| compound | symmetry | theory | abs(P(E$_{F}$)) [%] |
|---|---|---|---|
| MnPd$_{4}$In$_{3}$ | P4/mmm | ML-r2SCAN | 3 |
| AlCo$_{3}$Os$_{4}$Ru$_{12}$ | Cm | ML-r2SCAN | 0 |
| CaV$_{3}$ | P4/nmm | ML-r2SCAN | 0 |
| Cu$_{4}$AuZn$_{8}$ | I4/mmm | ML-r2SCAN | 3 |